β-Ga1.25Al0.75O3/β-Ga0.5Al1.5O3 interface, coherently strained to (001)-oriented β-Ga2O3 | an ML model of a dielectric-dependent hybrid + SOC (remark: this method failed a lab check) | VBO (β-Al0.75Ga1.25O3 − β-Al1.5Ga0.5O3): 0.2 eV
Ba0.5Sr0.5Hf0.25Sn0.75O3/NaSbO3 interface, coherently strained to (001)-oriented GdScO3 | an ML model of a dielectric-dependent hybrid + SOC (remark: this method failed a lab check) | VBO (Ba0.5Sr0.5Hf0.25Sn0.75O3 − NaSbO3): 0.1 eV
PbHfO3/PbZr0.5Sn0.5O3 on PbHf0.75Ti0.25O3(001) | an ML model of a dielectric-dependent hybrid + SOC (remark: this method failed a lab check) | VBO (PbHfO3 − PbZr0.5Sn0.5O3): 0.2 eV
Pb0.5Ba0.5HfO3/SrHfO3 interface, coherently strained to (001)-oriented NdGaO3 | an ML model of a dielectric-dependent hybrid + SOC (remark: this method failed a lab check) | VBO (Ba0.5Pb0.5HfO3 − SrHfO3): 1.0 eV
β-Al0.25In0.5Ga1.25O3/β-Al1.25In0.5Ga0.25O3 interface, coherently strained to (001)-oriented β-In0.25Ga1.75O3 | an ML model of a dielectric-dependent hybrid + SOC (remark: this method failed a lab check) | VBO (β-Al0.25In0.5Ga1.25O3 − β-Al1.25In0.5Ga0.25O3): 0.3 eV
KSbO3/KTaO3 interface, coherently strained to (001)-oriented KNbO3 | an ML model of a dielectric-dependent hybrid + SOC (remark: this method failed a lab check) | VBO (KSbO3 − KTaO3): -0.1 eV
β-Al0.25Ga1.75O3/β-Al1.25In0.25Ga0.5O3 on β-Al1.25In0.5Ga0.25O3(−201) | an ML model of a dielectric-dependent hybrid + SOC (remark: this method failed a lab check) | VBO (β-Al0.25Ga1.75O3 − β-Al1.25In0.25Ga0.5O3): 0.1 eV
BiAlO3/Pb0.5Sr0.5TiO3 interface, coherently strained to (001)-oriented PrScO3 | an ML model of a dielectric-dependent hybrid + SOC (remark: this method failed a lab check) | VBO (BiAlO3 − Sr0.5Pb0.5TiO3): -0.3 eV
BaHf0.5Ge0.5O3/K0.5Na0.5Ta0.25Nb0.75O3 on CaHfO3(001) | an ML model of a dielectric-dependent hybrid + SOC (remark: this method failed a lab check) | VBO (BaHf0.5Ge0.5O3 − K0.5Na0.5Ta0.25Nb0.75O3): -0.3 eV
Ag0.5K0.5NbO3/PbTi0.5Sn0.5O3 interface, coherently strained to (001)-oriented Ba0.5Pb0.5TiO3 | an ML model of a dielectric-dependent hybrid + SOC (remark: this method failed a lab check) | VBO (K0.5Ag0.5NbO3 − PbSn0.5Ti0.5O3): -0.5 eV
β-Al0.25In0.25Ga1.5O3/β-Ga1.25Al0.75O3 interface, coherently strained to (010)-oriented β-Al0.25Ga1.75O3 | an ML model of a dielectric-dependent hybrid + SOC (remark: this method failed a lab check) | VBO (β-Al0.25In0.25Ga1.5O3 − β-Al0.75Ga1.25O3): 0.0 eV
K0.5Na0.5Ta0.25Nb0.75O3/PbTi0.5Hf0.5O3 interface, coherently strained to (001)-oriented KTaO3 | an ML model of a dielectric-dependent hybrid + SOC (remark: this method failed a lab check) | VBO (K0.5Na0.5Ta0.25Nb0.75O3 − PbHf0.5Ti0.5O3): -0.9 eV
Pb0.5Ba0.5SnO3/Ag0.5K0.5NbO3 interface, coherently strained to (001)-oriented NdScO3 | an ML model of a dielectric-dependent hybrid + SOC (remark: this method failed a lab check) | VBO (Ba0.5Pb0.5SnO3 − K0.5Ag0.5NbO3): -0.3 eV
KTa0.25Sb0.75O3/SrHfO3 on KTaO3(001) | an ML model of a dielectric-dependent hybrid + SOC (remark: this method failed a lab check) | VBO (KTa0.25Sb0.75O3 − SrHfO3): -0.2 eV
SrTiO3/K0.5Na0.5Ta0.5Nb0.5O3 interface, coherently strained to (001)-oriented PbSnO3 | an ML model of a dielectric-dependent hybrid + SOC (remark: this method failed a lab check) | VBO (SrTiO3 − K0.5Na0.5Ta0.5Nb0.5O3): 0.2 eV
β-Al0.25In0.5Ga1.25O3/β-Ga2O3 on β-Al1.5In0.5O3(−201) | an ML model of a dielectric-dependent hybrid + SOC (remark: this method failed a lab check) | VBO (β-Al0.25In0.5Ga1.25O3 − β-Ga2O3): 0.4 eV
KNbO3/BiSc0.75Al0.25O3 interface, coherently strained to (001)-oriented NaNbO3 | an ML model of a dielectric-dependent hybrid + SOC (remark: this method failed a lab check) | VBO (KNbO3 − BiAl0.25Sc0.75O3): -1.0 eV
β-Al0.75In0.5Ga0.75O3/β-Ga1.25Al0.75O3 interface, coherently strained to (001)-oriented β-Al0.5Ga1.5O3 | an ML model of a dielectric-dependent hybrid + SOC (remark: this method failed a lab check) | VBO (β-Al0.75In0.5Ga0.75O3 − β-Al0.75Ga1.25O3): 0.2 eV
β-AlGaO3/β-AlGa0.75In0.25O3 interface, coherently strained to (010)-oriented β-Ga2O3 | an ML model of a dielectric-dependent hybrid + SOC (remark: this method failed a lab check) | VBO (β-AlGaO3 − β-AlIn0.25Ga0.75O3): 0.1 eV
KNb0.25Ta0.75O3/PbSnO3 interface, coherently strained to (001)-oriented K0.5Na0.5TaO3 | an ML model of a dielectric-dependent hybrid + SOC (remark: this method failed a lab check) | VBO (KTa0.75Nb0.25O3 − PbSnO3): -0.6 eV
LaScO3/CaSnO3 on LaAl0.75Sc0.25O3(001) | an ML model of a dielectric-dependent hybrid + SOC (remark: this method failed a lab check) | VBO (LaScO3 − CaSnO3): 0.9 eV
β-Ga2O3/β-Al0.25Ga1.75O3 on β-Al1.5In0.25Ga0.25O3(010) | an ML model of a dielectric-dependent hybrid + SOC (remark: this method failed a lab check) | VBO (β-Ga2O3 − β-Al0.25Ga1.75O3): 0.0 eV
AgNbO3/KNbO3 interface, coherently strained to (001)-oriented La0.5Y0.5Al0.25Lu0.75O3 | an ML model of a dielectric-dependent hybrid + SOC (remark: this method failed a lab check) | VBO (AgNbO3 − KNbO3): 0.6 eV
Bi0.5La0.5AlO3/Ag0.5K0.5TaO3 interface, coherently strained to (001)-oriented GdScO3 | an ML model of a dielectric-dependent hybrid + SOC (remark: this method failed a lab check) | VBO (La0.5Bi0.5AlO3 − K0.5Ag0.5TaO3): 0.0 eV